# Estimates from a network trained on simulations for materials that may not exist (not first-principles results)

* SmBi2Ge2 [I4/mmm]: ML-r2SCAN phonon-limited resistivity at 300 K 42.7 μΩ cm
* SnSe (tin selenide) [R-3m], (0001) slab: ML-RPBE adsorption energy of OH by RPBE 0.89 eV
* CrOBr homobilayer: ML-r2SCAN+rVV10 (remark: this method failed a lab check) work of separation 0.251 J/m²
* Rh(111)/ML Bi₂Te₃ contact: ML-r2SCAN+rVV10 unrelaxed work of separation 1.89 J/m²